Machine-learning estimates, not calculations

| crystal | system | theory | remark | ε(0/-1) − Ev [eV] |
|---|---|---|---|---|
| hexagonal La2O3 | Y–Sc complex (Y(La)–Sc(La)) | ML-estimated DFT-HSE06 | shallow levels aren't counted | 5.04 |